{"compound": "CaCu₄Ga₈", "space_group": "I4/mmm", "method": "ML-DFT (r2SCAN)", "hydrostatic bulk modulus [GPa]": 90}
{"compound": "Ra₄SrTe₅", "space_group": "R3̄m", "method": "ML-r2SCAN+rVV10", "hydrostatic bulk modulus [GPa]": 30}
{"compound": "Ca14La4Si21Hg2", "space_group": "P-31m", "method": "ML-DFT (r2SCAN)", "hydrostatic bulk modulus [GPa]": 58}
{"compound": "AlHfVO₆", "space_group": "Pc", "method": "ML-DFT (r2SCAN)", "hydrostatic bulk modulus [GPa]": 211}